{"compound": "Pd3ZnIn2", "space_group": "P4/mmm, #123", "method": "ML-r2SCAN", "predicted band gap [eV]": 0.00}
{"compound": "KSrAs3PtO7", "space_group": "P-1, #2", "method": "ML-HSE06 with spin-orbit coupling where it matters, averaged at 300 K", "average effective mass of holes with the HSE06 hybrid functional [m₀]": 2.92}
{"compound": "CsPbHgBr5", "space_group": "C2/c, #15", "system": "carriers: holes", "method": "ML-HSE06 with spin-orbit coupling where it matters, averaged at 300 K", "average effective mass of holes with the HSE06 hybrid functional [m₀]": 0.71}
{"compound": "SiC", "space_group": "P63mc, #186", "system": "C-site Br (BrC)", "method": "ML-HSE06", "remark": "further charges may be stable", "(+1/0) donor level above the valence band [eV]": 2.61}
{"compound": "TiRh2", "space_group": "Cmmm, #65", "system": "neutral Rh-site vacancy (VRh), in the rhodium-rich limit", "method": "ML-r2SCAN", "defect formation enthalpy ΔHf [eV]": 2.32}
{"compound": "Sr3Ca6Fe3P6N19", "space_group": "P-1, #2", "system": "(001)-oriented surface, from the bulk band edges", "method": "ML-r2SCAN", "VBM depth below vacuum [eV]": 3.14}
{"compound": "amorphous Si–As–Sb–Se (10 at.% Si, 36 at.% As, 37 at.% Sb and 17 at.% Se)", "method": "ML-r2SCAN+rVV10", "remark": "a learned potential made the glass", "per-atom formation energy [eV per atom]": 0.02}
{"compound": "BiVSiO6", "space_group": "P1, #1", "method": "ML-r2SCAN", "hole effective mass [m₀]": 2.19}
{"compound": "BaCoAs", "space_group": "Pnma, #62", "method": "ML-r2SCAN+rVV10", "ωp [eV]": 1.08}
{"compound": "KAlH2", "space_group": "Cmcm, #63", "method": "ML-r2SCAN", "E_form [eV per atom]": -0.25}
{"compound": "ScNiCu2", "space_group": "R-3m", "method": "ML-r2SCAN", "ωp [eV]": 4.52}
{"compound": "NaLi3ZnTeO6", "space_group": "C2", "method": "ML-r2SCAN", "E_form [eV per atom]": -1.82}
{"compound": "amorphous Hf87Sr7Si6 oxide", "method": "ML-r2SCAN with HSE06's shift", "remark": "a learned potential made the glass; this method failed a lab check", "predicted Tauc gap energy ET [eV]": 5.57}
{"compound": "Ag2MnGeSe4", "space_group": "P4mm, #99", "system": "Ge-site Ga (GaGe)", "method": "ML-r2SCAN with HSE06 band edges", "remark": "further charges may be stable", "(0/-1) acceptor level above the valence band [eV]": 0.07}
{"compound": "SmHP4O12", "space_group": "P-1, #2", "system": "(001)-oriented surface", "method": "ML-r2SCAN", "remark": "4f levels left out", "VBM depth below vacuum [eV]": 8.37}
{"compound": "Pa3TlAg9AsWO18", "space_group": "P1", "method": "ML-HSE06", "predicted band gap [eV]": 2.13}